# Approximate values from a learned model for known or invented materials (not simulated directly)

Cu2P7 (#12), Si substitutional on P (SiP) / an ML model of the study of a defect (r2SCAN, against HSE06's band edges) (remark: further charges may be stable) / defect's formation energy in mid-gap, under the growth that favours it 0.61 eV
BiSbTe3 (#160), Co substitutional on Bi (CoBi), under the most favorable growth conditions for the defect / ML-r2SCAN+rVV10 with HSE06 band edges (remark: further charges may be stable) / formation energy with Fermi level in mid gap 0.94 eV
Zn2SnO4 (#91), F substitutional on O (FO), under the most favorable growth conditions for the defect / ML-r2SCAN with HSE06 band edges (remark: further charges may be stable) / formation energy with Fermi level in mid gap -0.87 eV
BaCu2SnSe4 (#23), Se interstitial (Se(i)), under the most favorable growth conditions for the defect / ML-r2SCAN+rVV10 with HSE06 band edges (remark: further charges may be stable) / formation energy with Fermi level in mid gap 0.89 eV
Sr2Zn2O2SeS (#156), N substitutional on Se (NSe), under the most favorable growth conditions for the defect / ML-r2SCAN with HSE06 band edges (remark: further charges may be stable) / formation energy with Fermi level in mid gap 2.11 eV
K2AgInAs2 (Cmce), C on As's site, in the growth that favours it most / ML-r2SCAN+rVV10 with HSE06 band edges (remark: further charges may be stable) / formation energy with Fermi level in mid gap 3.88 eV
Sb2S3 (#12), Nb substitutional on S (NbS), under the most favorable growth conditions for the defect / ML-r2SCAN+rVV10 with HSE06 band edges (remark: further charges may be stable) / formation energy with Fermi level in mid gap 2.56 eV
Lu2O3 (#60), Mg substitutional on Lu (MgLu), under the most favorable growth conditions for the defect / ML-r2SCAN with HSE06 band edges (remark: further charges may be stable) / formation energy with Fermi level in mid gap 0.07 eV
Ca2SnO4 (#55), Li substitutional on Ca (LiCa), under the most favorable growth conditions for the defect / ML-r2SCAN with HSE06 band edges (remark: further charges may be stable) / formation energy with Fermi level in mid gap 0.82 eV
Ba3MgTa2O9 (P-3m1), interstitial H, in the growth that favours it most / ML-r2SCAN with HSE06 band edges (remark: further charges may be stable) / formation energy with Fermi level in mid gap 0.80 eV
SrTeO4 (#60), S substitutional on O (SO), under the most favorable growth conditions for the defect / ML-r2SCAN with HSE06 band edges (remark: further charges may be stable) / formation energy with Fermi level in mid gap 4.22 eV
BaGe4O9 (#150), In substitutional on Ge (InGe) / an ML model of the study of a defect (r2SCAN, against HSE06's band edges) (remark: further charges may be stable) / defect's formation energy in mid-gap, under the growth that favours it 1.32 eV
SrTaSbO6 (P-31c), Ru on Ta's site / an ML model of the study of a defect (r2SCAN, against HSE06's band edges) (remark: further charges may be stable) / defect's formation energy in mid-gap, under the growth that favours it 0.85 eV
Ag3NbSe2S2 (Cmm2), F on S's site, in the growth that favours it most / ML-r2SCAN+rVV10 with HSE06 band edges (remark: further charges may be stable) / formation energy with Fermi level in mid gap 2.28 eV
CsK2Au3Sb2 (#166), interstitial Te atom (Te(i)) / an ML model of the study of a defect (r2SCAN+rVV10, against HSE06's band edges) (remark: further charges may be stable) / defect's formation energy in mid-gap, under the growth that favours it 1.91 eV
Sr2LaGaS5 (Cmc21), La vacancy, in the growth that favours it most / ML-r2SCAN with HSE06 band edges (remark: further charges may be stable) / formation energy with Fermi level in mid gap 1.97 eV
Hf2TiS6 (#12), interstitial N atom (N(i)), under the most favorable growth conditions for the defect / ML-r2SCAN+rVV10 with HSE06 band edges (remark: further charges may be stable) / formation energy with Fermi level in mid gap 1.90 eV
Y2GeO5 (#62), Ge interstitial (Ge(i)), under the most favorable growth conditions for the defect / ML-r2SCAN with HSE06 band edges (remark: further charges may be stable) / formation energy with Fermi level in mid gap 3.28 eV
Ba2Pb3O8 (#12), interstitial H atom (H(i)), under the most favorable growth conditions for the defect / ML-r2SCAN with HSE06 band edges (remark: further charges may be stable) / formation energy with Fermi level in mid gap -0.30 eV
Ca4SnO5 (#14), Ca-on-O antisite (CaO), under the most favorable growth conditions for the defect / ML-r2SCAN with HSE06 band edges (remark: further charges may be stable) / formation energy with Fermi level in mid gap 5.34 eV
Cs2KYAs2 (Ibam), K on Y's site, in the growth that favours it most / ML-r2SCAN+rVV10 with HSE06 band edges (remark: further charges may be stable) / formation energy with Fermi level in mid gap 0.89 eV
BaGa4O7 (#31), La substitutional on Ba (LaBa), under the most favorable growth conditions for the defect / ML-r2SCAN with HSE06 band edges (remark: further charges may be stable) / formation energy with Fermi level in mid gap -0.59 eV
Li4TaNb3O12 (#146), As substitutional on O (AsO) / an ML model of the study of a defect (r2SCAN, against HSE06's band edges) (remark: further charges may be stable) / defect's formation energy in mid-gap, under the growth that favours it 1.71 eV
La2O2(SO4) (#15), interstitial Zn atom (Zn(i)) / an ML model of the study of a defect (r2SCAN, against HSE06's band edges) (remark: further charges may be stable) / defect's formation energy in mid-gap, under the growth that favours it 3.40 eV
SrCa2Al2N4 (#5), Li substitutional on Ca (LiCa), under the most favorable growth conditions for the defect / ML-r2SCAN with HSE06 band edges (remark: further charges may be stable) / formation energy with Fermi level in mid gap 0.66 eV
Bi2WO6 (#19), Nb substitutional on W (NbW), under the most favorable growth conditions for the defect / ML-r2SCAN with HSE06 band edges (remark: further charges may be stable) / formation energy with Fermi level in mid gap 0.55 eV
CaAl6V4O20 (#2), Ca-site vacancy (v(Ca)), under the most favorable growth conditions for the defect / ML-r2SCAN with HSE06 band edges (remark: further charges may be stable) / formation energy with Fermi level in mid gap 2.05 eV
BaY4Si5O17 (P21/m), Hf on Y's site, in the growth that favours it most / ML-r2SCAN with HSE06 band edges (remark: further charges may be stable) / formation energy with Fermi level in mid gap -0.67 eV
Na2LiScAs2 (Cmce), As vacancy, in the growth that favours it most / ML-r2SCAN+rVV10 with HSE06 band edges (remark: further charges may be stable) / formation energy with Fermi level in mid gap 1.33 eV
olivine Mg2GeO4, interstitial H atom (H(i)), under the most favorable growth conditions for the defect / ML-r2SCAN with HSE06 band edges (remark: further charges may be stable) / formation energy with Fermi level in mid gap 0.66 eV
YAl7Ge4Te4 (P-1), Cr on Al's site, in the growth that favours it most / ML-r2SCAN+rVV10 with HSE06 band edges (remark: further charges may be stable) / formation energy with Fermi level in mid gap 1.69 eV
ordered In0.5Al0.5Sb (#122), interstitial H atom (H(i)) / an ML model of the study of a defect (r2SCAN+rVV10, against HSE06's band edges) (remark: further charges may be stable) / defect's formation energy in mid-gap, under the growth that favours it 1.75 eV